# Approximate values from a learned model for materials that may not exist (not calculations)

ML-r2SCAN+U+rVV10 run on Br23 Cr4 Tl6 V1 in Cm, #8 finished: valence-band hole effective mass = 4 mₑ
ML-HSE06 with spin–orbit coupling run on GaAs/In0.1875Al0.5625Ga0.25N on GaN(0001) (remark: this method failed a lab check) finished: valence band offset (GaAs relative to In0.1875Al0.5625Ga0.25N) = 1.1 eV
ML-r2SCAN+rVV10 run on F8 Ru1 Zr1 in Pna2_1, #33 finished: heat of formation = -3.0 eV atom⁻¹
ML-r2SCAN run on Al3 Cr1 O6 in R-3, #148 finished: electron effective mass m* = 9 mₑ